Task: estimate the ML-r2SCAN+U result for BaMnTeO$_6$ [P312].
Answer: bulk modulus K 107 GPa

Task: estimate the ML-r2SCAN result for Sc$_6$P$_5$S(110) surface [C2/m].
Answer: work function Φ 3.7 eV

Task: estimate the ML-r2SCAN with HSE06 band edges result for an antimony vacancy (V$_\text{Sb}$) in CdIn$_4$Sb$_4$Se [Cm] (remark: further charges may be stable).
Answer: (0/-1) acceptor level above the valence band 0.3 eV

Task: estimate the ML-PBEsol + SOC result for TiSc$_2$N [Cmc2$_1$].
Answer: room-temperature resistivity 73 μΩ·cm